ML-r²SCAN+rVV10 with HSE06 band edges predicts that a RuAl(110) coating on Mg-terminated cubic perovskite-structured KMgF3(001) has an electron barrier height of 4.4 eV.

ML-r²SCAN+rVV10 with HSE06 band edges predicts that a TiN(001) coating on X1 oxyorthosilicate-structured La2SiO5(100) has an electron barrier height of 1.8 eV.

ML-r²SCAN+rVV10 with HSE06 band edges gives a K(110) coating on In2O3(110) (bixbyite type) an electron barrier height of -0.6 eV.

ML-r²SCAN+rVV10 with HSE06 band edges gives a Sb(0001) coating on Hf-terminated orthorhombic perovskite-structured SrHfO3(101) an electron barrier height of 3.4 eV.

ML-r²SCAN+rVV10 with HSE06 band edges predicts that an AgMg(110) coating on rock salt-structured KCl(001) has an electron barrier height of 2.3 eV.

ML-r²SCAN+rVV10 with HSE06 band edges gives a Cd(0001) coating on thortveitite-structured Sc2Si2O7(110) an electron barrier height of 1.6 eV.

ML-r²SCAN+rVV10 with HSE06 band edges predicts that a Mg(0001) coating on rock salt-structured LiCl(110) has an electron barrier height of 3.3 eV.

ML-r²SCAN+rVV10 with HSE06 band edges predicts that a Pb(001) coating on matlockite-structured LaOBr(001) has an electron barrier height of 1.3 eV.

ML-r²SCAN+rVV10 with HSE06 band edges gives an Au(111) coating on orthorhombic perovskite-structured CaZrO3(001) an electron barrier height of 2.7 eV.

ML-r²SCAN+rVV10 with HSE06 band edges predicts that an Ir(001) coating on SiC(11−20) (4H type) has an electron barrier height of 1.8 eV.

ML-r²SCAN+rVV10 with HSE06 band edges gives a Rh(001) coating on scheelite-structured BaWO4(001) an electron barrier height of 2.4 eV.

ML-r²SCAN+rVV10 with HSE06 band edges predicts that Ir(111) on GaN(11−20) (wurtzite structure) has an electron barrier height of 1.5 eV.

ML-r²SCAN+rVV10 with HSE06 band edges predicts that an AgMg(110) coating on rock salt-structured LiCl(110) has an electron barrier height of 3.2 eV.

ML-r²SCAN+rVV10 with HSE06 band edges gives a Ni(111) coating on orthorhombic perovskite-structured YAlO3(010) an electron barrier height of 4.1 eV.

ML-r²SCAN+rVV10 with HSE06 band edges predicts that a Pt(001) coating on cubic perovskite-structured KTaO3(110) has an electron barrier height of 0.3 eV.

ML-r²SCAN+rVV10 with HSE06 band edges gives an Au(001) coating on orthorhombic perovskite-structured SrHfO3(001) an electron barrier height of 2.8 eV.

ML-r²SCAN+rVV10 with HSE06 band edges predicts that a Zn(0001) coating on K2NiF4-structured Sr2TiO4(001) has an electron barrier height of 0.6 eV.

ML-r²SCAN+rVV10 with HSE06 band edges predicts that an Ir(111) coating on Si3N4(0001) (α-silicon nitride type) has an electron barrier height of 4.4 eV.

ML-r²SCAN+rVV10 with HSE06 band edges predicts that a Sn(100) coating on rock salt-structured NaCl(110) has an electron barrier height of 3.0 eV.

ML-r²SCAN+rVV10 with HSE06 band edges gives Os(0001) on CaZrO3(001) (orthorhombic perovskite structure) an electron barrier height of 2.1 eV.

ML-r²SCAN+rVV10 with HSE06 band edges predicts that a K(110) coating on matlockite-structured LaOBr(001) has an electron barrier height of 0.3 eV.

ML-r²SCAN+rVV10 with HSE06 band edges gives a NiAl(110) coating on lithium niobate-structured LiNbO3(11−20) an electron barrier height of 0.7 eV.

ML-r²SCAN+rVV10 with HSE06 band edges gives a Ru(0001) coating on ZrO2-terminated cubic perovskite-structured BaZrO3(001) an electron barrier height of 1.8 eV.

ML-r²SCAN+rVV10 with HSE06 band edges predicts that a Cd(0001) coating on antifluorite-structured Na2O(110) has an electron barrier height of 0.8 eV.

ML-r²SCAN+rVV10 with HSE06 band edges predicts that a Pd(001) coating on shcherbinaite-structured V2O5(001) has an electron barrier height of 0.5 eV.

ML-r²SCAN+rVV10 with HSE06 band edges gives an AgMg(110) coating on orthorhombic perovskite-structured LaGaO3(120) an electron barrier height of 1.9 eV.

ML-r²SCAN+rVV10 with HSE06 band edges gives Co(0001) on CaO(001) (rock salt structure) an electron barrier height of 2.6 eV.

ML-r²SCAN+rVV10 with HSE06 band edges predicts that an AgMg(110) coating on scheelite-structured HfGeO4(001) has an electron barrier height of 1.5 eV.

ML-r²SCAN+rVV10 with HSE06 band edges gives Ni(111) on HfGeO4(112) (scheelite structure) an electron barrier height of 2.9 eV.

ML-r²SCAN+rVV10 with HSE06 band edges gives Fe(110) on ZrO2-ended BaZrO3(001) (cubic perovskite structure) an electron barrier height of 1.3 eV.

ML-r²SCAN+rVV10 with HSE06 band edges gives CuAu(101) on ThO2(110) (fluorite structure) an electron barrier height of 3.6 eV.